Surrogate-model predictions

Within ML-estimated HSE06, the Mn_Hf substitutional defect next to Nb occupying one Hf site in monoclinic HfO2 is found to have a binding energy (positive if they attract) (Mn_Hf(+1) + Nb_Hf(+1) → Mn_Hf–Nb_Hf(+2)) of -0.08 eV.